The numbers that follow are not calculations or measurements: all are machine-learned estimates of what the specified method would give. Some random noise has been added.

Property: binding energy (neutral defects, positive = bound); system: a nearest-neighbor P(Ge)–C(i) pair in zinc-blende Si0.5Ge0.5 (chemically ordered alloy); ML-predicted HSE06 value: about 1.75 eV.
The complex binding energy (neutral pair from neutral constituents, energy released on pairing) that ML-predicted HSE06 assigns to Li substituting for Si neighboring P substituting for Si in zinc-blende SiGe (ordered alloy structure) is about 1.8 eV.
ML-predicted HSE06 | interstitial F held at a single Te4V defect in Ge | attachment energy (one extra neutral interstitial joining a neutral cluster, positive if bound) | 1.44 eV
For the vacancy-centred Sb2Be2V cluster in diamond cubic Si (Fd-3m), the full dissociation energy (cost of separating the cluster into a vacancy and individual dopants, all neutral) expected from ML-predicted HSE06 is 6.95 eV.
ML-predicted HSE06 puts the binding energy for neutral pair from neutral constituents (positive means attraction) for a Nb_i-Te_Ge pair in α-germanium at 0.7 eV.
For Se on Ge's site next to Se on Ge's site in diamond-cubic Ge (Fd-3m), the ML-predicted HSE06 binding energy (positive if they attract) (between neutral defects) is 1.5 eV.
If ML-predicted HSE06 is used for a Li–Ni defect pair (Li_Ge–Ni_i) in α-Ge, the resulting E_bind (neutral defects, positive if bound) is about 2.7 eV.
